# Neural-network predictions for real and hypothetical materials (not simulated directly)

## NaSbO3/LaAlO3, strained to SrTiO3 (001)
an ML model of a dielectric-dependent hybrid + SOC results
remark: this method failed a lab check
VBO (NaSbO3 − LaAlO3): -0.83 eV